Estimates, from a fitted model

# ML-estimated thermal conductivity κ [W/(m K)]; ML-estimated shear modulus [GPa]; ML-estimated formation enthalpy [eV/atom]
Mg<sub>3</sub>C<sub>14</sub>S<sub>4</sub>N<sub>5</sub>F<sub>13</sub>, 2.39 7.2 -0.99
Zn<sub>0.4</sub>Hg<sub>0.6</sub>Te, 0.99 17.5 -0.32
TlNO2, 1.39 9.0 -0.39
Nb4GeSe4, 1.79 47.3 -0.84
Ca3Be2O5, 6.4 65 -3.22
CuCr<sub>1.57</sub>Sn<sub>0.43</sub>S<sub>4</sub>, 1.61 37.0 -0.75
Ca<sub>3</sub>LiTiO<sub>6</sub>, 2.13 68 -3.20
Tl3NbSe4 (I-43m), 0.330 7.9 -0.58
Gd<sub>2</sub>Ti<sub>2</sub>S<sub>7</sub>, 0.93 38.7 -1.85
Cs<sub>5</sub>SnP<sub>3</sub>, 0.62 7.2 -0.54
Zn4Hg6Te10Se3, 0.50 16.5 -0.30
Sc<sub>0.57</sub>Yb<sub>1.43</sub>Si<sub>2</sub>O<sub>7</sub> (C2/m), 3.97 70 -3.50
Sn<sub>0.43</sub>Ge<sub>0.57</sub>Se, 0.91 17.3 -0.38
RbSrF3, 2.37 21.8 -3.67
SrGa<sub>2</sub>GeS<sub>6</sub>, 1.01 22.5 -1.14
Mn<sub>4</sub>Cu<sub>12</sub>S<sub>13</sub>, 2.26 26.2 -0.46
CrC<sub>0.8265</sub>N<sub>0.0435</sub> (Fm-3m), 10.9 163 -0.15
Ag<sub>2.55</sub>Na<sub>0.45</sub>AuO<sub>3</sub>, 1.05 17.5 -0.34
LiNb<sub>3</sub>S<sub>8</sub>, 2.52 26.9 -1.10
NdSc0.675Zr0.225Sb, 4.08 38.6 -1.05
CsGaO<sub>2</sub>, 3.14 29.7 -2.12
Tb<sub>3</sub>NiInS<sub>7</sub> (P6<sub>3</sub>), 1.18 32.7 -1.68
Te<sub>1.63</sub>Pd<sub>0.5</sub>Rh<sub>0.5</sub>, 13.9 26.9 -0.37
Sm<sub>1.9</sub>Ce<sub>0.1</sub>O<sub>3</sub> (C2/m), 2.27 58 -3.78